Machine-learning estimates, not calculations

β-Si3N4, C_N substitution next to interstitial Na by surrogate HSE06 (remark: shallow levels aren't counted) => thermodynamic charge transition level (+1/0) from the valence band 1.2 eV
alpha-GaN, Y substituting for Ga next to the Zn-on-Ga substitution by ML-predicted HSE06 => binding energy (positive if they attract) (Y_Ga(0) + Zn_Ga(-1) → Y_Ga–Zn_Ga(-1)) 0.05 eV
α-quartz SiO2, Sr occupying one Si site with a single B atom replacing Si as its nearest neighbour by ML-estimated HSE06 => binding energy of the complex formed via B_Si(0) + Sr_Si(0) → B_Si–Sr_Si(0) 2.49 eV
h-BN (P63/mmc), Al_B-Cl_N complex by surrogate HSE06 (remark: shallow levels aren't counted) => E_C − ε(+2/+1) 3.14 eV
bixbyite Sc2O3, Nb(i) [+3] by ML-estimated r2SCAN => migration barrier 2.3 eV
GaAs (F-43m), migration of interstitial Co, zinc-blende, charge 0 by ML-r2SCAN => activation energy for migration 0.34 eV
Al2O3 (C2/m), Ru_int^+2, θ-phase by ML-predicted r2SCAN => kinetic barrier to long-range diffusion 1.25 eV
c-elemental silicon, arsenic substitutional adjacent to a vanadium substitutional by ML-HSE06 => binding energy (positive if they attract) (Fermi level at the conduction band's bottom) 0.94 eV
sinoite (Si2N2O), B on Si's site next to P on N's site by ML-estimated HSE06 (remark: shallow levels aren't counted) => transition level above valence band (+3/+2) 0.53 eV
ZnTe (F-43m), 1NN complex of the F-on-Te substitution with substitutional W on the Zn site by surrogate HSE06 (remark: shallow levels aren't counted) => -1/-2 level, VBM-referenced 2.16 eV
beta-Ga2O3 (C2/m), lithium replacing a gallium atom paired with a tantalum atom occupying a gallium site by ML-predicted HSE06 (remark: shallow levels aren't counted) => +1/0 level below the conduction band minimum 3.27 eV
hafnon (HfSiO4), Ba on Hf's site next to Ta on Hf's site by surrogate HSE06 => complex binding energy for total charge +1 0.31 eV
sphalerite (ZnS), single Li interstitial paired with a single Y atom replacing Zn at nearest-neighbour distance by ML-HSE06 (remark: shallow levels aren't counted) => ε(+2/0) − E_V 2.56 eV
SiC, vacancy-mediated S_C (V_C partner) [-1], 3C by ML-estimated r2SCAN => migration barrier 3.91 eV
C, Ru_C-V_C pair in the -2 charge state, diamond-cubic by estimated r2SCAN => migration barrier 7.55 eV
SnO2 (P42/mnm), As substituting Sn and migrating via a Sn vacancy in the -3 charge state, rutile by estimated HSE06 => migration energy 2.86 eV